## Mn7Sb10O18Br8 (P-1)
ML-r2SCAN+U+rVV10 results
predicted derivative of the band gap with respect to ln V: 2.64 eV

## KRb3Cl4 (Cmmm)
ML-r2SCAN+rVV10 shifted to the HSE06 gap results
predicted absorption onset energy minus bandgap: 0.034 eV

## CaLa2(P2O7)2 (P1)
ML-r2SCAN+U results
hydrostatic pressure coefficient of the energy gap: 71 meV/GPa

## GaP5 (Pmc21)
ML-r2SCAN+rVV10 shifted to the HSE06 gap results
zero-frequency electronic birefringence Δn(0): 0.215

## ScZn3Ga2 (P-3m1)
ML-r2SCAN results
Im ε_inter at ħω = 1.25 eV: 38.3

## La4Rh2Sn3Ge2 (C2/m)
ML-r2SCAN results
ratio of absorption cross-section to particle volume for a small sphere suspended in water at wavelengths of 700 to 1350 nm: 5.83 μm²/μm³

## Al5ReSe8 (C2)
ML-r2SCAN results
longitudinal acoustic velocity: 4.08 km s⁻¹

## Ba (110)–O-terminated PdCoO2 (0001) (delafossite structure) interface
ML-r2SCAN+rVV10 results
remark: this method failed a lab check
equilibrium wetting angle θeq: 0 degrees

## ZnRh2Se4 (Fd-3m), Al on Zn's site, in the growth that favours it most
ML-r2SCAN with HSE06 band edges results
remark: further charges may be stable
defect formation energy at the valence band maximum (q = -1): 2.45 eV

## Y2Ba2O5 (P4/mmm)
ML-r2SCAN results
atomisation energy per atom: 6.18 eV/atom

## W2Pd4Mn2Hf4S17 (Imm2)
ML-r2SCAN+rVV10 results
magnetization: 0.009 T

## Ba3GdTa2O9 (P-3m1)
ML-r2SCAN results
magnetization: 0.317 T